an ML model of a dielectric-dependent hybrid with spin–orbit coupling predicts that β-Al$_{0.75}$In$_{0.25}$GaO$_{3}$/β-Al$_{0.75}$Ga$_{1.25}$O$_{3}$, strained to β-Al$_{0.5}$Ga$_{1.5}$O$_{3}$ (010) (remark: this method failed a lab check) has a ΔE$_{c}$ (second layer relative to the first layer) of 0.3 eV.